InTiI3 (C2/c) by ML-r2SCAN+U+rVV10 -> bulk modulus 16.1 GPa
Sn₂SiS₄(011) (Pnma, orthorhombic) by ML-r2SCAN+rVV10 -> ionization energy 5.36 eV
InSe glass (atomic ratio In:Se = 15:85) by ML-DFT-r2SCAN (remark: a learned potential made the glass) -> static dielectric constant 13.1
a-Al₂O₃ with a Hf₃Zr overlayer by ML-DFT-r2SCAN (remark: a learned potential made the glass; this method failed a lab check) -> effective work function 3.67 eV
amorphous Si66Sc34 oxide by ML-DFT-r2SCAN (remark: a learned potential made the glass) -> formation energy -3.14 eV/atom
Sr2ScAlSe5 (Cmc21), Mg on Sc's site by ML-r2SCAN+rVV10 with HSE06 band edges (remark: further charges may be stable) -> transition level above valence band (0/-1) 0.42 eV
amorphous Ge15Te13As5Se67 by an ML model of a learned potential -> density 4.28 g/cm³
amorphous S34Sb8Te48As10 by ML-r2SCAN+D3 (remark: a learned potential made the glass) -> formation energy 0.03 eV/atom
MnGaCuBiO₇ (P1, triclinic) by ML-r2SCAN+U -> formation energy -1.45 eV per atom
Ga₁₄V (P4₂/mnm, tetragonal) by ML-DFT-r2SCAN -> estimated band gap 0.00 eV
Fm3̄m silver (100)/P2₁/c lanthanum vanadate (001) by ML-r2SCAN+rVV10 with HSE06 band edges (remark: this method failed a lab check) -> electron barrier 0.72 eV
SrMoO₄ (P2/c, monoclinic) by ML-r2SCANh (remark: without LO-TO splitting) -> highest zone-center phonon 919 cm⁻¹
BaAg₂BiSb(100) (P4/nmm, tetragonal) by ML-DFT-r2SCAN -> work function 3.77 eV
TlAg11V12F72 (C2/m) by ML-r2SCANh (remark: without LO-TO splitting) -> highest zone-center phonon 786 cm⁻¹
KMgV₅Co₂O₁₅ (Pca2₁, orthorhombic), 300 K by ML-r2SCAN+U -> isotopically pure lattice thermal conductivity 1.86 W/(m K)
Au₂AgGa (P4̄m2, tetragonal) by ML-DFT-r2SCAN -> plasma frequency 7.29 eV
I4₁/amd tin (100) deposited on P6₃mc zinc oxide (101̄0), lattice match 2 by ML-r2SCAN+rVV10 (remark: this method failed a lab check) -> work of separation 0.96 J/m²
Hf–Sr–O glass (32 at.% Hf, 2 at.% Sr and 66 at.% O) by ML-r2SCAN+rVV10 (remark: a learned potential made the glass) -> formation energy -3.73 eV/atom
F-terminated diamond (111)–YGe interface by ML-r2SCAN with HSE06 band edges (remark: this method failed a lab check) -> electron barrier 0.64 eV
Fm3̄m strontium sulfide (100)/I4̄2d zinc cyanamide (110) interface by ML-r2SCAN+rVV10 with HSE06 band edges -> valence offset (film less substrate) 1.12 eV
TlSbO4 (P21212) by ML-r2SCAN+rVV10 -> electron effective mass 0.176 electron masses
CaNiCl(311) (F4̄3m, cubic) by ML-DFT-r2SCAN -> surface energy 0.36 J/m²
Pr₂NiZn(010) (Amm2, orthorhombic) by ML-DFT-r2SCAN -> surface energy 0.88 J/m²
Y₂Ni₂Ag (C2/c, monoclinic) by ML-DFT-r2SCAN -> plasma frequency 2.80 eV